Machine-learning estimates, not calculations

Q: What does ML-r2SCAN+rVV10 give for V₂AlC(0001)/AgGaTe₂(101) (remark: this method failed a lab check: work of separation)?
A: The ideal work of separation (W_sep) is 2.73 J m⁻².

Q: What does ML-r2SCAN+rVV10 give for V₃B₄(001)/SiC₂N₄(100) (remark: this method failed a lab check: work of separation)?
A: The ideal work of separation (W_sep) is 2.53 J m⁻².

Task: estimate the ML-r2SCAN+rVV10 result for In(110)/As₂Te₃(100) (remark: this method failed a lab check: work of separation).
Answer: ideal work of separation (W_sep) 0.46 J m⁻²

Q: What does ML-r2SCAN+rVV10 give for AgMg(110) on a PtCoO₂(01−12) (delafossite structure) substrate (remark: this method has passed no lab check, and failed one on pairs that react)?
A: The separation work is 2.2 J m⁻².

Q: What does ML-r2SCAN+rVV10 give for YIr₂(110)/Tl(0001)?
A: The ideal work of separation (W_sep) is 2.28 J m⁻².

Q: What does ML-r2SCAN+rVV10 give for LaSe(100)/BaSiF₆(10-10) (remark: this method failed a lab check: work of separation)?
A: The ideal work of separation (W_sep) is 0.53 J m⁻².

Q: What does ML-r2SCAN+rVV10 give for Zr₃AlN(021)/MgH₂(110) (remark: this method failed a lab check: work of separation)?
A: The ideal work of separation (W_sep) is 2.2 J m⁻².

Task: estimate the ML-r2SCAN+rVV10 result for fcc Co(100)/PdSi(101).
Answer: ideal work of separation (W_sep) 3.73 J m⁻²

Q: What does ML-r2SCAN+rVV10 give for WN(0001)/orthorhombic BaTiO₃(100) (remark: this method failed a lab check: work of separation)?
A: The ideal work of separation (W_sep) is 2.88 J m⁻².

Q: What does ML-r2SCAN+rVV10 give for Pbam Y4C5(010) on R-3m LiPb(10-11)?
A: The ideal work of separation (W_sep) is 1.48 J m⁻².

Task: estimate the ML-r2SCAN+rVV10 result for hexagonal C(0001)/InP(111)B (remark: this method failed a lab check: work of separation).
Answer: ideal work of separation (W_sep) 0.3 J m⁻²

Task: estimate the ML-r2SCAN+rVV10 result for P42/mnm MoO2(101) on I4/mmm TiAl3(112).
Answer: ideal work of separation (W_sep) 2.79 J m⁻²

Task: estimate the ML-r2SCAN+rVV10 result for Li₂Te(111)/PbTe(111).
Answer: ideal work of separation (W_sep) 0.52 J m⁻²

Q: What does ML-r2SCAN+rVV10 give for Mo₂B(001)/ZnGa₂Se₄(100) (remark: this method failed a lab check: work of separation)?
A: The ideal work of separation (W_sep) is 2.22 J m⁻².

Q: What does ML-r2SCAN+rVV10 give for YTaO₄(010)/AlN(0001)A?
A: The ideal work of separation (W_sep) is 1.73 J m⁻².

Q: What does ML-r2SCAN+rVV10 give for YMg(110)/MgAl₂Se₄(0001) (remark: this method failed a lab check: work of separation)?
A: The ideal work of separation (W_sep) is 0.68 J m⁻².

Task: estimate the ML-r2SCAN+rVV10 result for Pm-3m ScPt3(111) on P3121 AlPO4(0001) (remark: this method failed a lab check: work of separation).
Answer: ideal work of separation (W_sep) 1.73 J m⁻²

Q: What does ML-r2SCAN+rVV10 give for Fm-3m Pb(100) on R-3 BaSnF6(11-20) (remark: this method failed a lab check: work of separation)?
A: The ideal work of separation (W_sep) is 0.32 J m⁻².

Task: estimate the ML-r2SCAN+rVV10 result for Er(0001)/TmTl(100).
Answer: ideal work of separation (W_sep) 2.64 J m⁻²

Q: What does ML-r2SCAN+rVV10 give for FeB(110)/Ag(111)?
A: The ideal work of separation (W_sep) is 2.06 J m⁻².

Q: What does ML-r2SCAN+rVV10 give for Sc(0001) on an O-terminated PdCoO₂(0001) (delafossite structure) substrate (remark: this method has passed no lab check, and failed one on pairs that react)?
A: The separation work is 6.62 J m⁻².

Task: estimate the ML-r2SCAN+rVV10 result for Pr(0001)/trigonal GeO₂(10-10) (remark: this method failed a lab check: work of separation).
Answer: ideal work of separation (W_sep) 3.56 J m⁻²

Q: What does ML-r2SCAN+rVV10 give for Cu(111)/MgI₂(01-11) (remark: this method failed a lab check: work of separation)?
A: The ideal work of separation (W_sep) is 0.57 J m⁻².

Q: What does ML-r2SCAN+rVV10 give for K₂PdCl₆(111)/K₃P(10-10)?
A: The ideal work of separation (W_sep) is 1.34 J m⁻².